Predictions of a model fitted to DFT for known or invented materials.

Al0.0625Ga0.9375As0.4375Sb0.5625/In0.8125Al0.1875As0.9375P0.0625 on In0.5Al0.5As(001) by ML-HSE06 + spin-orbit coupling (remark: this method failed a lab check) -> hole barrier from the first layer into the second 0.47 eV
In₀.₉₃₇₅Ga₀.₀₆₂₅As₀.₉₃₇₅Sb₀.₀₆₂₅/Al₀.₇₅Ga₀.₂₅As₀.₉₃₇₅Sb₀.₀₆₂₅ heterojunction grown on AlAs₀.₄₃₇₅Sb₀.₅₆₂₅(001) by ML-HSE06 + spin-orbit coupling (remark: this method failed a lab check) -> hole barrier from the first layer into the second 0.29 eV
AlSb/Al0.0625Ga0.9375Sb on In0.75Al0.25As(110) by ML-HSE06 + spin-orbit coupling (remark: this method failed a lab check) -> hole barrier from the first layer into the second -0.41 eV
InAs/AlGaAs (Al fraction 0.875) heterojunction grown on InP(001) by ML-HSE06 + spin-orbit coupling (remark: this method failed a lab check) -> hole barrier from the first layer into the second 0.46 eV
ZnSe0.375Te0.625/In0.875Ga0.125As on InP(001) by ML-HSE06 + spin-orbit coupling (remark: this method failed a lab check) -> hole barrier from the first layer into the second -0.32 eV
Ge/In0.8125Al0.1875As on In0.375Al0.625As(001) by ML-HSE06 + spin-orbit coupling (remark: this method failed a lab check) -> hole barrier from the first layer into the second 0.59 eV
Al0.75Ga0.25As/AlSb on Al0.75Ga0.25As(110) by ML-HSE06 + spin-orbit coupling (remark: this method failed a lab check) -> hole barrier from the first layer into the second -1.19 eV
Hg0.0625Zn0.9375Se/Hg0.1875Zn0.5Mg0.3125S on GaAs(001) by ML-HSE06 + spin-orbit coupling (remark: this method failed a lab check) -> hole barrier from the first layer into the second 0.73 eV
SiGe (Ge fraction 0.84375)/Ge heterojunction grown on Si(001) by ML-HSE06 + spin-orbit coupling (remark: this method failed a lab check) -> hole barrier from the first layer into the second -0.18 eV
GaAs/Si heterojunction grown on GaAs(001) by ML-HSE06 + spin-orbit coupling (remark: this method failed a lab check) -> hole barrier from the first layer into the second 0.10 eV
Ge/SiGe (Ge fraction 0.125) heterojunction grown on Si(001) by ML-HSE06 + spin-orbit coupling (remark: this method failed a lab check) -> hole barrier from the first layer into the second 0.93 eV
GaAsSb (Sb fraction 0.75)/InAlP (In fraction 0.75) heterojunction grown on InP(001) by ML-HSE06 + spin-orbit coupling (remark: this method failed a lab check) -> hole barrier from the first layer into the second 1.12 eV